Predictions of a model fitted to DFT for known or invented materials (not simulated directly)

- monoclinic BaPd2S4 (space group P21/m, #11), Cl substitutional on S (Cl_S): ML-r2SCAN with HSE06 band edges (remark: further charges may be stable) (1+/0) CTL above the VBM 0.67 eV
- orthorhombic Ca6SnO8 (space group Fmmm, #69): ML-HSE estimated VBM–CBM gap 4.71 eV